Approximate values from a learned model for known or invented materials (not first-principles results).

| formula | space group | system | functional | energy of adsorption of OH from the D4-corrected HSE06 hybrid functional [eV] |
|---|---|---|---|---|
| CaZnSi2O6 | C2/c | (110) facet | an ML model of the study of adsorption in HSE06+D4 (starting from r2SCAN's structures) | 2.0 |